Machine-learning estimates, not calculations

GaAs, selenium atom occupying an arsenic lattice site adjacent to an oxygen atom occupying an arsenic lattice site
functional: ML-estimated HSE06
remark: shallow levels aren't counted
transition level (2+/0) above Ev: 0.54 eV

3C-SiC (space group F-43m), molybdenum–vacancy pair moving on the carbon sublattice, neutral
functional: surrogate r²SCAN
migration barrier: 5.31 eV

cubic In2O3, sodium atom occupying an indium lattice site adjacent to a nitrogen atom occupying an oxygen lattice site
functional: ML-predicted HSE06
remark: shallow levels aren't counted
donor level (+/0) below Ec: 0.3 eV

ferroelectric orthorhombic HfO2, silicon atom occupying an oxygen lattice site adjacent to a fluorine atom occupying an oxygen lattice site
functional: surrogate HSE06
binding energy (n-type limit, EF = Ec, > 0 is attractive): 0.64 eV

ZnTe, Co_i migration, +3 charge state
functional: ML-estimated r²SCAN
migration barrier: 0.88 eV

β-Si3N4, hafnium atom occupying a silicon lattice site adjacent to an iron atom occupying a silicon lattice site
functional: estimated HSE06
remark: shallow levels aren't counted
triple acceptor level (2-/3-) below Ec: 0.18 eV

argutite (GeO2), interstitial hydrogen atom adjacent to a molybdenum atom occupying a germanium lattice site
functional: surrogate HSE06
binding energy (Mo_Ge^0 + H_i^+ -> (Mo_Ge-H_i)^+, > 0 is attractive): 0.32 eV

AlN, interstitial hydrogen atom adjacent to an arsenic atom occupying a nitrogen lattice site
functional: estimated HSE06
remark: shallow levels aren't counted
transition level (+/-) below Ec: 2.23 eV

beta-Ga2O3 (space group C2/m), interstitial beryllium atom adjacent to a titanium atom occupying a gallium lattice site
functional: surrogate HSE06
binding energy (neutral pair from neutral constituents, > 0 is attractive): 0.09 eV

Al2O3 (space group R-3c), Ru migration by the interstitial mechanism, corundum, charge +3
functional: surrogate HSE06
migration barrier: 4.03 eV

low quartz (SiO2), zinc atom occupying a silicon lattice site adjacent to a tin atom occupying a silicon lattice site
functional: surrogate HSE06
remark: shallow levels aren't counted
acceptor level (0/-) above Ev: 2.03 eV

monoclinic ZrO2 (space group P21/c), Ca on Zr's site next to Na on Zr's site
functional: ML-HSE06
binding energy (Ca_Zr^0 + Na_Zr^+ -> (Ca_Zr-Na_Zr)^+, > 0 is attractive): 1.03 eV

hexagonal BN, interstitial nitrogen adjacent to a phosphorus atom occupying a nitrogen lattice site
functional: ML-predicted HSE06
remark: shallow levels aren't counted
triple donor level (3+/2+) above Ev: 0.41 eV

Si, interstitial sodium atom adjacent to an interstitial chlorine atom
functional: ML-predicted HSE06
binding energy (Cl_i^0 + Na_i^+ -> (Cl_i-Na_i)^+, > 0 is attractive): 0.31 eV

ZrSiO4 (space group I41/amd), vanadium migration by the interstitial mechanism, zircon-type, charge +3
functional: ML-r²SCAN
migration barrier: 0.64 eV

ZnSe, tellurium–vacancy pair moving on the selenium sublattice, -2 charge state
functional: surrogate r²SCAN
migration barrier: 2.69 eV